# ML estimates for real and hypothetical materials

rhombohedral Bi4Ta3IO16 (R-3m, No. 166) by ML-r2SCAN+rVV10 -> estimated electronic band gap 2.2 eV
orthorhombic CdSnSe3 (C222_1, No. 20) by ML-r2SCAN+rVV10 -> estimated electronic band gap 1.2 eV
Mg6CrGa2FeAu6 (P63/mmc) by ML-DFT-r2SCAN -> estimated electronic band gap 0.0 eV
trigonal ZnHfSeO6 (P-31c, No. 163) by ML-DFT-r2SCAN -> estimated electronic band gap 2.4 eV